monoclinic CsPaI₆ in C2/m, No. 12 by ML-r2SCAN+rVV10 => hole mass 1.43 m_e
YbYCl6 in C2 by ML-r2SCAN+rVV10 => hole mass 4.1 m_e
tetragonal Ag₂CdSnTe₄ in I4̄, No. 82 by ML-r2SCAN+rVV10 => hole mass 0.46 m_e
monoclinic PtVSbS₆ in P2₁/c, No. 14 by ML-r2SCAN+rVV10 => hole mass 1.91 m_e
triclinic U₂Cu₄P₃NO₂₀ in P1̄, No. 2 by ML-r²SCAN => hole mass 11.6 m_e
rhombohedral LiPbI₃ in R3̄, No. 148 by ML-r2SCAN+rVV10 => hole mass 1.32 m_e
Si2BAsO8 in P-4 by ML-r²SCAN => hole mass 8.1 m_e
tetragonal ZnGa₂SnP₄ in I4̄, No. 82 by ML-r²SCAN => hole mass 0.44 m_e